Estimated by a model fitted to DFT

B4 zinc(II) oxide, In_Zn-Li_i complex by surrogate HSE06 -> E_bind (positive means attraction) for neutral defects -0.49 eV
monoclinic zirconium oxide, Ga_Zr-Te_O complex by ML-predicted HSE06 -> E_bind (positive means attraction) for Fermi energy at the conduction band edge 1.4 eV
diamond-cubic Ge (Fd-3m), Bi on Ge's site next to interstitial K by ML-HSE06 -> E_bind (positive means attraction) for Bi_Ge^{•} + K_i^{•} + 2 e⁻ → (Bi_Ge–K_i)^{×} 0.02 eV
orthorhombic disilicon dinitride oxide (Cmc21), V_Si-Mn_i complex by ML-HSE06 -> E_bind (positive means attraction) for V_Si^{×} + Mn_i^{••} → (V_Si–Mn_i)^{••} 3.81 eV
monoclinic ordered Hf0.5Zr0.5O2 (Pc), Ba_Hf-Sb_Zr complex, ordered alloy by ML-estimated HSE06 (remark: shallow levels aren't counted) -> transition level ε(+2/+1) measured down from the CBM 4.97 eV
monoclinic gallia, N_O-W_Ga complex by ML-predicted HSE06 -> E_bind (positive means attraction) for N_O^{×} + W_Ga^{•} → (N_O–W_Ga)^{•} 1.28 eV
wurtzite AlN (P63mc), Nb on Al's site next to Ti on Al's site by ML-predicted HSE06 -> E_bind (positive means attraction) for Nb_Al^{•} + Ti_Al^{×} → (Nb_Al–Ti_Al)^{•} 0.54 eV
monoclinic indium gallium zinc oxide (P2/m), Hf_Ga-W_Ga complex, ordered alloy by ML-HSE06 (remark: shallow levels aren't counted) -> transition level ε(+3/+2) measured from the VBM 2.25 eV
cubic dicopper oxide (Pn-3m), C_i-F_i complex by ML-estimated HSE06 -> E_bind (positive means attraction) for C_i^{×} + F_i′ → (C_i–F_i)′ 0.98 eV
α-calcium difluoride, Ag_Ca-Co_i complex by estimated HSE06 -> E_bind (positive means attraction) for Ag_Ca′ + Co_i^{••} → (Ag_Ca–Co_i)^{•} 1.51 eV
HfO2 (Pca21), Ta on Hf's site next to Ti on Hf's site by ML-HSE06 (remark: shallow levels aren't counted) -> transition level ε(−6/−7) measured down from the CBM 0.03 eV
rutile (titania), Sn_Ti-Cr_i complex by estimated HSE06 -> E_bind (positive means attraction) for Sn_Ti^{×} + Cr_i^{••} → (Sn_Ti–Cr_i)^{••} 0.01 eV
zinc-blende Si0.5Ge0.5, Se_Ge-V_Ge complex, ordered alloy by estimated HSE06 -> E_bind (positive means attraction) for Se_Ge^{×} + V_Ge′′ → (Se_Ge–V_Ge)′′ 1.64 eV
hexagonal gallium(III) nitride (P63mc), gallium-vacancy-assisted migration of gallium-site rhenium, wurtzite, singly negative by surrogate HSE06 -> migration barrier 2.97 eV
GeO2 (P42/mnm), Mo migration by the interstitial mechanism, rutile, charge 0 by ML-predicted r²SCAN -> migration barrier 1.66 eV
rhombohedral lanthanum aluminum oxide (R-3c), complex formed by an indium dopant on a lanthanum site and a vanadium interstitial by ML-estimated HSE06 -> E_bind (positive means attraction) for Fermi energy at mid-gap 0.64 eV
wurtzite BeO (P63mc), B on Be's site next to Mg on Be's site by ML-HSE06 -> E_bind (positive means attraction) for Fermi energy at the valence band edge -0.17 eV
zinc-blende gallium(III) phosphide (F-43m), Se_P-V_P complex by estimated HSE06 -> E_bind (positive means attraction) for neutral defects 1.85 eV
2H-molybdenum(IV) sulfide, O_S-Cr_i complex by ML-predicted HSE06 -> E_bind (positive means attraction) for neutral defects 0.2 eV
cubic scandium(III) oxide, Ti_Sc-Ni_i complex by ML-predicted HSE06 (remark: shallow levels aren't counted) -> transition level ε(+2/+1) measured from the VBM 3.09 eV
tetragonal rutile stannic oxide, Sc_Sn-Zr_Sn complex by ML-HSE06 -> E_bind (positive means attraction) for neutral defects 0.33 eV
4H-carborundum, H_i-Na_i complex by ML-predicted HSE06 -> E_bind (positive means attraction) for H_i^{•} + Na_i^{•} → (H_i–Na_i)^{••} -0.08 eV
α-SnO (P4/nmm), Nb on Sn's site next to interstitial Be by surrogate HSE06 (remark: shallow levels aren't counted) -> transition level ε(+3/+1) measured from the VBM 0.57 eV
beta-Si3N4 (P63/m), Nb on Si's site next to interstitial Mn by surrogate HSE06 -> E_bind (positive means attraction) for Nb_Si^{•} + Mn_i^{•} → (Nb_Si–Mn_i)^{••} 0.03 eV
sapphire (aluminium oxide), Co_i-Cu_i complex by estimated HSE06 (remark: shallow levels aren't counted) -> transition level ε(+5/+4) measured from the VBM 0.38 eV
diamond cubic Si (Fd-3m), Ag on Si's site next to Zn on Si's site by ML-predicted HSE06 -> E_bind (positive means attraction) for Fermi energy at the conduction band edge 0.8 eV
ZrSiO4 (I41/amd), Ta migration by the interstitial mechanism, zircon-type, charge +5 by ML-estimated r²SCAN -> migration barrier 1.1 eV
orthorhombic titanium disilicide (Fddd), silicon-vacancy-assisted migration of silicon-site bromine, C54 by surrogate r²SCAN -> migration barrier 1.04 eV
h-boron nitride (P63/mmc), Ag_B-In_B complex by estimated HSE06 -> E_bind (positive means attraction) for Ag_B′ + In_B^{×} → (Ag_B–In_B)′ 0.75 eV
rock-salt magnesia, Sb_Mg-Sc_Mg complex by ML-HSE06 -> E_bind (positive means attraction) for Sb_Mg′ + Sc_Mg^{•} → (Sb_Mg–Sc_Mg)^{×} 0.76 eV
c-indium sesquioxide, Li_i-Mn_i complex by ML-HSE06 -> E_bind (positive means attraction) for Fermi level at the host's own trapped hole's level -1.11 eV
cubic nickel (Fm-3m), nickel-vacancy-assisted migration of nickel-site barium, fcc by surrogate r²SCAN -> migration barrier 1.9 eV